Machine-learning estimates, not calculations

Formula; Symmetry; System; Functional; Remark; Result
GaN; -; yttrium dopant on a gallium site complexed with a lithium dopant on a gallium site; estimated HSE06; shallow levels aren't counted; (0/−) level relative to the valence band maximum 0.7 eV
rutile GeO2; P4_2/mnm, No. 136; nitrogen dopant on an oxygen site complexed with a lithium dopant on a germanium site; surrogate HSE06; -; complex binding energy for neutral pair from neutral constituents (positive if bound) 2.21 eV